* IrPSe in Pca2$_{1}$, no. 29, for T = 300 K: ML-DFT (r2SCAN) frequency at which the normalised accumulated lattice thermal conductivity reaches 50% 83.9 cm^-1
* Mg$_{9}$Mo$_{4}$W$_{2}$O$_{27}$ in P6$_{3}$cm, no. 185, for T = 300 K: ML-DFT (r2SCAN) frequency at which the normalised accumulated lattice thermal conductivity reaches 50% 55.6 cm^-1
* KCsF2 in R-3m, at 300 K: ML-DFT (r2SCAN) frequency at which the normalised accumulated lattice thermal conductivity reaches 50% 43.1 cm^-1
* Ni$_{4}$VF$_{10}$ in C2/m, no. 12, for T = 300 K: ML-r²SCAN+U frequency at which the normalised accumulated lattice thermal conductivity reaches 50% 80.2 cm^-1
* CuLa$_{2}$WO$_{6}$ in P2$_{1}$/c, no. 14, for T = 300 K: ML-DFT (r2SCAN) frequency at which the normalised accumulated lattice thermal conductivity reaches 50% 46.3 cm^-1
* Ni$_{3}$BeO$_{4}$ in I$\bar{4}$2m, no. 121, for T = 300 K: ML-r²SCAN+rVV10 frequency at which the normalised accumulated lattice thermal conductivity reaches 50% 85.7 cm^-1
* Sb$_{2}$(AsO$_{4}$)Cl in P2$_{1}$/m, no. 11, for T = 300 K: ML-r²SCAN+U frequency at which the normalised accumulated lattice thermal conductivity reaches 50% 42.8 cm^-1
* LaYCr$_{2}$S$_{6}$ in C2, no. 5, for T = 300 K: ML-DFT (r2SCAN) frequency at which the normalised accumulated lattice thermal conductivity reaches 50% 48.7 cm^-1
* Pb$_{5}$O$_{2}$(VO$_{4}$)$_{2}$ in P$\bar{1}$, no. 2, for T = 300 K: ML-DFT (r2SCAN) frequency at which the normalised accumulated lattice thermal conductivity reaches 50% 25.6 cm^-1
* In$_{2}$RuRhO$_{6}$ in R3, no. 146, for T = 300 K: ML-r²SCAN+U frequency at which the normalised accumulated lattice thermal conductivity reaches 50% 66.2 cm^-1
* MgGe(BO$_{3}$)$_{2}$ in R$\bar{3}$, no. 148, for T = 300 K: ML-DFT (r2SCAN) frequency at which the normalised accumulated lattice thermal conductivity reaches 50% 123 cm^-1
* Ba$_{2}$CdSi$_{6}$Te$_{3}$Se$_{9}$ in P$\bar{1}$, no. 2, for T = 300 K: ML-r²SCAN+rVV10 frequency at which the normalised accumulated lattice thermal conductivity reaches 50% 24.2 cm^-1
* Co$_{2}$BeSnTeS$_{3}$ in Cm, no. 8, for T = 300 K: ML-DFT (r2SCAN) frequency at which the normalised accumulated lattice thermal conductivity reaches 50% 38.4 cm^-1
* LaMg$_{3}$Zn$_{2}$B$_{3}$O$_{11}$ in Cmme, no. 67, for T = 300 K: ML-DFT (r2SCAN) frequency at which the normalised accumulated lattice thermal conductivity reaches 50% 67.9 cm^-1
* CaRuF$_{5}$ in P$\bar{1}$, no. 2, for T = 300 K: ML-r²SCAN+U frequency at which the normalised accumulated lattice thermal conductivity reaches 50% 60.1 cm^-1
* CuNb$_{2}$(AsO$_{4}$)$_{2}$(OH)$_{2}$ in P$\bar{1}$, no. 2, for T = 300 K: ML-r²SCAN+U frequency at which the normalised accumulated lattice thermal conductivity reaches 50% 55.4 cm^-1